Surrogate-model predictions

P-3m1 ZrTe2(0001) on P63/mmc Ti(0001) by ML-estimated r2SCAN+rVV10 -> work of separation 1.9 J/m²
hexagonal MoS$_{2}$(0001) grown on chalcopyrite CaGeN$_{2}$(100) by ML-estimated r2SCAN+rVV10 -> work of separation 0.8 J/m²
δ-Ni$_{2}$Si(001) grown on fcc Rh(100) by ML-estimated r2SCAN+rVV10 -> work of separation 4.7 J/m²
tetragonal HfO$_{2}$(001) grown on cubic Cu$_{3}$NbSe$_{4}$(100) by ML-estimated r2SCAN+rVV10 -> work of separation 0.6 J/m²
Cmcm YGe(010) on Fd-3m MgCu2(110) by ML-estimated r2SCAN+rVV10 -> work of separation 2.5 J/m²
NaTl-type LiGa(111) grown on tetragonal Y$_{2}$BiO$_{2}$(101) by ML-estimated r2SCAN+rVV10 -> work of separation 1.3 J/m²
tetragonal ZrAl$_{3}$(101) grown on orthorhombic ScGe(111) by ML-estimated r2SCAN+rVV10 -> work of separation 2.1 J/m²
P-3m1 Ni2In3(10-10) on I4/mmm In(001) by ML-estimated r2SCAN+rVV10 -> work of separation 2.1 J/m²